Ti2BrI3 (space group Pmn21); ML-r2SCAN+U+rVV10; net magnetization: 0.000 Bohr magnetons per atom
BaSb2O(CoO3)2 (space group P63/m); ML-r2SCAN+rVV10; net magnetization: 0.000 Bohr magnetons per atom